1. bilayer ScPSe3: ML-r2SCAN+rVV10 (remark: this method failed a lab check) work of separation 0.258 J m-2
2. BaMgBeTe3 (Cmcm): ML-r2SCAN static k value 16.6
3. Ni₃Sn₄/diamond(110) interface: ML-r2SCAN with HSE06 band edges (remark: this method failed a lab check) n-SBH 4.22 eV
4. TiPN₃ (Amm2, no. 38), (140) facet: ML-r2SCAN+rVV10 surface energy per unit area 1.54 J m-2
5. In0.25Ga0.75As/InAs0.25P0.75 on InP(001): ML-HSE06 with spin–orbit coupling (remark: this method failed a lab check) CBM of InAs₀.₂₅P₀.₇₅ relative to In₀.₂₅Ga₀.₇₅As 0.13 eV
6. La₄Ta₂C₅ (C2/m, no. 12), (201) facet: ML-r2SCAN E_ads of CO (r2SCAN) -2.52 eV
7. Rh(100) contact to AgAlS₂(103): ML-r2SCAN+rVV10 with HSE06 band edges (remark: this method failed a lab check) n-SBH 1.64 eV
8. BaHg₂S₃ (Cmcm, no. 63): ML-r2SCAN+rVV10 static k value 20.5
9. GeSe₂ (P-1, no. 2), (001) facet: ML-r2SCAN+rVV10 surface energy per unit area 0.12 J m-2
10. non-crystalline Te₀.₅₄P₀.₂₅Ta₀.₂₁: ML-r2SCAN+rVV10 (remark: a learned potential made the glass) elastic modulus 30.2 GPa
11. non-crystalline Sn₀.₇₇Ga₀.₁₁W₀.₀₇Ge₀.₀₅Ox: ML-r2SCAN+rVV10 (remark: a learned potential made the glass) formation energy relative to the pure elements -1.79 eV/atom
12. H₃₄C₁₇S₅O₁₂ (R-3, no. 148): ML-r2SCAN+rVV10 E_f -0.43 eV/atom
13. Ta21Be14Ga8Si5C7 (P4mm), (001) surface: ML-r2SCAN work function 4.08 eV
14. Ba₃As₂S₈ (P-3m1, no. 164), (10-11) facet, from the bulk band edges: ML-HSE06 ionization energy 5.64 eV
15. Mg₃Al₂N₄ (C2/c, no. 15), Al–Mg exchange defect, charge: 0: ML-r2SCAN energy required to interchange two atoms on nearby lattice sites 1.42 eV
16. YRhPdSn (F-43m, no. 216), (310) facet: ML-r2SCAN surface energy per unit area 1.22 J m-2
17. non-crystalline Te₀.₇₂Ge₀.₁₉In₀.₀₉: ML-r2SCAN+rVV10 (remark: a learned potential made the glass) elastic modulus 21.9 GPa
18. β-Ga₂O₃/β-Al₁.₅Ga₀.₅O₃ heterojunction grown on β-Al₀.₅In₀.₂₅Ga₁.₂₅O₃(001): an ML model of a dielectric-dependent hybrid with spin–orbit coupling (remark: this method failed a lab check) VBM of β-Ga₂O₃ relative to β-Al₁.₅Ga₀.₅O₃ 0.28 eV
19. Rb₇NaCa₄Au₂F₂₁ (C2, no. 5): ML-r2SCAN E_f -3.03 eV/atom
20. Hf2PdGe4 (Cmcm), (171) surface: ML-r2SCAN work function 4.46 eV
21. PbCl₂·H₂O (Pnma, no. 62), neutral H-site vacancy, H-rich: ML-r2SCAN+U+rVV10 E_form 2.88 eV
22. Cu3SbS4 (P-43m): ML-r2SCAN E_f -0.28 eV/atom
23. Y₂(SO₄)₃ (R-3c, no. 167), (01-12) facet: ML-r2SCAN ionization energy 7.82 eV
24. Ca₃Cr₂Si₃O₁₂ (Ia-3d, no. 230): ML-HSE06 ε_inf 3.35
25. Li₂Cu (P6/mmm, no. 191), (11-21) facet: ML-PBEsol work function 3.06 eV
26. Li3Al14Ga2Sb17 (P-1): ML-GW (G₀W₀@r2SCAN) predicted VBM–CBM gap 1.56 eV
27. HgBe₇Te₈ (P-42m, no. 111), Be–Hg exchange defect, charge: 0: ML-r2SCAN+rVV10 energy required to interchange two atoms on nearby lattice sites -0.16 eV
28. BaCdAsF (P4/nmm, no. 129), (100) facet, from the bulk band edges: ML-HSE06 ionization energy 3.81 eV
29. ordered AuBSe₁.₅S₀.₅ (C2, no. 5): ML-HSE06 with spin-orbit coupling where it matters, averaged at 300 K, over all directions average effective mass of holes with the HSE06 hybrid functional 0.54 mₑ
30. Rb2SrAs2O6 (P3m1), (0001) surface: ML-r2SCAN+rVV10 ionization energy 4.37 eV
31. PrPt₂(100) contact to InGaN₂(100) [wurtzite (11-20)]: ML-r2SCAN+rVV10 with HSE06 band edges (remark: this method failed a lab check; 4f levels left out) n-SBH 0.27 eV
32. ordered Ca₃BiAs₀.₅P₀.₅ (P2₁/c, no. 14), As-site Au: ML-HSE06 (remark: further charges may be stable) (-1/0) thermodynamic transition level above the valence band edge 1.16 eV